Values estimated by a neural network for real and hypothetical materials (not simulated directly):

When the (100) surface of Ba7HfTi2VRh3 (space group F-43m) is calculated with ML-DFT (PBEsol), the surface energy per unit area is 0.40 J/m2. We ran ML-HSE06 hybrid DFT on the V_S defect in AgBS2 (space group I-42d) (remark: further charges may be stable) and found that its acceptor ionization energy (0/-) is 1.96 eV. We ran ML-r2SCAN meta-GGA on a (100)-oriented surface of Ca2ZrO4 (space group C2/m) and found that its surface energy per unit area is 0.69 J/m2. When Ba2NaPu2AgSe6 (space group P21/c) is calculated with ML-r2SCAN+rVV10, without spin-orbit coupling, over all directions, the me* is 16.0 m_e.